| Formula | Method | Schottky barrier height for electrons [eV] |
|---|---|---|
| CuAu(101)–Al2O3(0001) (corundum structure) interface | ML-r2SCAN+rVV10 with HSE06 band edges | 5.5 |
| Pd(111)–ZnF2(100) (rutile type) interface | ML-r2SCAN+rVV10 with HSE06 band edges | 1.9 |